At the ML-r2SCAN level, the (310) surface of Cr8C2Ga3 (C2/m) shows a r²SCAN adsorption energy of H2O of -0.80 eV.
At the ML-r2SCAN level, the (10-11) facet of B20 Ho1 Ti2 V6 (R32) shows an Ead of H using r²SCAN of -0.95 eV.
At the ML-RPBE level, the (010) surface of Ti3AlCr4Re4 (P21/c) shows a CO adsorption energy (RPBE) of -2.28 eV.
At the ML model of the study of adsorption in HSE06 (starting from r2SCAN's structures) level, the (0001) surface of Ti28As12Si2C21 (P-3) shows a ΔE_O* (HSE06) of 0.47 eV.
At the ML-r2SCAN level, the (101) facet of Al1 Be3 Ni4 (P4/mmm) shows a r²SCAN adsorption energy of CH3 of 0.11 eV.
According to ML-RPBE, the (011) facet of Cd1 In2 O5 Ra1 (Pnma) has an adsorption energy of atomic hydrogen at the GGA-RPBE level of -0.61 eV.
At the ML-r2SCAN level, the (321) facet of Ge5 N4 (I4/m) shows an Ead of C using r²SCAN of 3.45 eV.
According to ML-RPBE, the (110) facet of Pt2 Rh1 Si6 (Immm) has an adsorption energy of atomic carbon at the GGA-RPBE level of 3.18 eV.
According to ML-r2SCAN, the (01-15) facet of C2 Ca2 Te1 (R-3m) has a r²SCAN adsorption energy of CO of -0.68 eV.
According to an ML model of the study of adsorption in HSE06+D4 (starting from r2SCAN's structures), the (01-15) facet of Al2 Hf1 K2 O6 (R-3m) has an E_ads of CO (HSE06+D4) of -0.84 eV.
At the ML-RPBE level, the (10-17) facet of Ir9 La4 Si5 (R-3m) shows an adsorption energy of atomic chlorine at the GGA-RPBE level of -1.93 eV.
At the ML model of the study of adsorption in HSE06 (starting from r2SCAN's structures) level, the (001) facet of Hf1 Pd1 Ti1 (I4mm) shows a ΔE_ads(OH) at the HSE06 level of -1.87 eV.
At the ML model of the study of adsorption in HSE06 (starting from r2SCAN's structures) level, the (001) facet of Ag4 Ge4 Ir3 Ru1 (Pm) shows a ΔE_O* (HSE06) of 2.15 eV.
At the ML-r2SCAN level, the (0001) facet of As2 Ir1 La1 (R-3m) shows a r²SCAN adsorption energy of NH3 of -1.03 eV.
According to ML-RPBE, the (120) facet of Ir1 O4 W1 (Pbcn) has an adsorption energy of atomic hydrogen at the GGA-RPBE level of -0.62 eV.
According to an ML model of the study of adsorption in HSE06+D4 (starting from r2SCAN's structures), the (010) facet of Al1 P1 Y2 (Cmcm) has a ΔE_ads of H (HSE06-D4) of -0.61 eV.
According to an ML model of the study of adsorption in HSE06+D4 (starting from r2SCAN+rVV10's structures), the (02-21) surface of Mg4Pd3Ag (R-3m) has an E_ads of CO (HSE06+D4) of -0.94 eV.
At the ML-r2SCAN level, the (001) surface of Al2Cd7In2Ga (I4/mmm) shows an Ead of H using r²SCAN of 0.46 eV.
At the ML-BEEF-vdW, on RPBE's structures level, the (100) facet of O1 Ru1 Se1 (P2_13) shows a H adsorption energy (BEEF-vdW) of -0.26 eV.
At the ML model of the study of adsorption in HSE06 (starting from r2SCAN's structures) level, the (0001) facet of F5 Mg6 Pt1 (P-3m1) shows a ΔE_O* (HSE06) of -0.14 eV.
According to ML-r2SCAN, the (010) facet of Ba1 Mg1 O5 Y2 (Immm) has a r²SCAN adsorption energy of CO of -0.75 eV.
According to ML-RPBE, the (010) facet of Ag1 Cu1 In2 La4 Rh2 (C222) has an adsorption energy of atomic oxygen at the GGA-RPBE level of -1.93 eV.
At the ML-RPBE level, the (101) facet of O12 Rh2 Si5 (C2/m) shows an adsorption energy of atomic oxygen at the GGA-RPBE level of 1.49 eV.
According to ML-RPBE, the (031) facet of Lu1 O1 (Pmmn) has an OH adsorption energy (RPBE) of -2.48 eV.
According to ML-RPBE, the (110) facet of Ge1 Ni2 Zn1 (Fm-3m) has an adsorption energy of atomic hydrogen at the GGA-RPBE level of -0.24 eV.
At the ML-RPBE level, the (11-22) surface of Y5Ge3S (P63/mcm) shows an adsorption energy of atomic oxygen at the GGA-RPBE level of -2.83 eV.
At the ML-RPBE level, the (10-11) facet of Sc1 Zn1 (P-6m2) shows an adsorption energy of atomic hydrogen at the GGA-RPBE level of -0.74 eV.
According to ML-RPBE, the (100) surface of Cu8AlRh2 (Immm) has an adsorption energy of atomic sulfur at the GGA-RPBE level of -1.45 eV.
At the ML model of the study of adsorption in HSE06+D4 (starting from r2SCAN's structures) level, the (50-1) facet of Au1 Cs3 (C2/m) shows an E_ads of OH (HSE06+D4) of -1.22 eV.
At the ML model of the study of adsorption in HSE06 (starting from r2SCAN's structures) level, the (110) facet of Be1 Ru1 Ti2 (P4/mmm) shows a ΔE_H* (HSE06) of -1.24 eV.
At the ML-RPBE level, the (103) facet of Al1 Nb5 Ru6 (Immm) shows an adsorption energy of atomic hydrogen at the GGA-RPBE level of -0.72 eV.
At the ML model of the study of adsorption in HSE06 (starting from r2SCAN's structures) level, the (100) surface of Ca4Y3NbPt8 (Pnnm) shows a ΔE_ads(OH) at the HSE06 level of -1.72 eV.